Machine-learning estimates for possibly hypothetical materials:

Sr2CrO5 (space group C2/m) by ML-r²SCAN => shear modulus μ 19.6 GPa
ZrZn2In (space group P4/mmm), (103) surface by ML-RPBE => E_ads of OH (RPBE) -1.22 eV